Estimated by a model fitted to DFT

When R-3m Bi(0001) on P63/m Sr3GaN3(0001) is calculated with surrogate r2SCAN+rVV10 (remark: this method failed a lab check: work of separation), the ideal work of separation is 0.59 J/m^2.
When Pm-3m RuAl(100) on Fm-3m LaTe(100) is calculated with surrogate r2SCAN+rVV10, the ideal work of separation is 3.18 J/m^2.
When AgMg(110) on top of HfSi(111) (FeB type) is calculated with surrogate r2SCAN+rVV10 (remark: this method has passed no lab check, and failed one on pairs that react), the ideal work of separation is 2.12 J/m^2.
When a film of Fm$\bar{3}$m Cu(111) on F$\bar{4}$3m GaAs(110) is calculated with surrogate r2SCAN+rVV10 (remark: this method failed a lab check: work of separation), the ideal work of separation is 1.65 J/m^2.
When a film of Pnma YF$_{3}$(101) on P$\bar{3}$m1 CaMg$_{2}$As$_{2}$(10$\bar{1}$1) is calculated with surrogate r2SCAN+rVV10, the ideal work of separation is 0.65 J/m^2.
We ran surrogate r2SCAN+rVV10 on K(110) on top of PbF$_{2}$(111) (fluorite type) (remark: this method failed a lab check: a work of adhesion's change between two substrates) and found that its ideal work of separation is 0.59 J/m^2.
We ran surrogate r2SCAN+rVV10 on a film of Fm$\bar{3}$m Rh(100) on C2/m Pt$_{3}$Si(11$\bar{1}$) and found that its ideal work of separation is 4.28 J/m^2.
We ran surrogate r2SCAN+rVV10 on a film of Pm$\bar{3}$m TlBr(110) on P6$_{3}$mc AlN(0001)B and found that its ideal work of separation is 1.19 J/m^2.
When P-6m2 MoP(10-10) on R-3m NaRhO2(0001) is calculated with surrogate r2SCAN+rVV10 (remark: this method failed a lab check: work of separation), the ideal work of separation is 1.09 J/m^2.
We ran surrogate r2SCAN+rVV10 on a film of I4$_{1}$/amd Mo$_{2}$N(100) on Cmcm Pd$_{3}$Te$_{2}$(110) and found that its ideal work of separation is 2.48 J/m^2.
When a film of I4/mmm In(101) on P4$_{2}$/mnm GeO$_{2}$(100) is calculated with surrogate r2SCAN+rVV10 (remark: this method failed a lab check: work of separation), the ideal work of separation is 0.47 J/m^2.
We ran surrogate r2SCAN+rVV10 on a film of P$\bar{6}$2m Pd$_{2}$Si(0001) on 4H SiC(11$\bar{2}$0) (remark: this method failed a lab check: work of separation) and found that its ideal work of separation is 2.71 J/m^2.
When a film of Imma Zn$_{2}$SnO$_{4}$(010) [spinel (110)] on P4$_{2}$/mmc PtS(101) is calculated with surrogate r2SCAN+rVV10, the ideal work of separation is 1.45 J/m^2.
When a film of I4$_{1}$md NbAs(103) on Pm$\bar{3}$m HoRh(110) is calculated with surrogate r2SCAN+rVV10, the ideal work of separation is 2.58 J/m^2.
We ran surrogate r2SCAN+rVV10 on P-3c1 Mg4Nb2O9(0001) on F-43m ZnTe(111)A and found that its ideal work of separation is 0.69 J/m^2.
We ran surrogate r2SCAN+rVV10 on a film of P2$_{1}$/m MoTe$_{2}$(001) on Pm$\bar{3}$m TiRu(100) and found that its ideal work of separation is 2.17 J/m^2.
When P4/nmm LaSF(001) on P-4m2 InGaSb2(001) [zincblende (100)] is calculated with surrogate r2SCAN+rVV10, the ideal work of separation is 0.42 J/m^2.
We ran surrogate r2SCAN+rVV10 on a film of Pm$\bar{3}$m TmTl(111) on P6$_{3}$mc BeO(0001)A (remark: this method failed a lab check: work of separation) and found that its ideal work of separation is 2.26 J/m^2.
We ran surrogate r2SCAN+rVV10 on a film of Im$\bar{3}$m Li(110) on R$\bar{3}$m ScAlCO(01$\bar{1}$2) (remark: this method failed a lab check: work of separation) and found that its ideal work of separation is 1.08 J/m^2.
When a film of Fd$\bar{3}$m LaMg$_{2}$(110) on Im$\bar{3}$m V(100) is calculated with surrogate r2SCAN+rVV10, the ideal work of separation is 2.54 J/m^2.
We ran surrogate r2SCAN+rVV10 on a film of P6$_{3}$/mmc AuSn(0001) on F$\bar{4}$3m AlP(110) (remark: this method failed a lab check: work of separation) and found that its ideal work of separation is 1.3 J/m^2.
When a film of Fd$\bar{3}$m TiW(100) [bcc (100)] on I4/mcm Ta$_{2}$Si(211) is calculated with surrogate r2SCAN+rVV10, the ideal work of separation is 4.24 J/m^2.
We ran surrogate r2SCAN+rVV10 on a film of Fm$\bar{3}$m Co$_{2}$MnSn(110) on Fddd InOF(011) (remark: this method failed a lab check: work of separation) and found that its ideal work of separation is 1.34 J/m^2.
We ran surrogate r2SCAN+rVV10 on a film of Pm$\bar{3}$m TbZn(111) on P6$_{3}$/mmc Zn(0001) and found that its ideal work of separation is 2.11 J/m^2.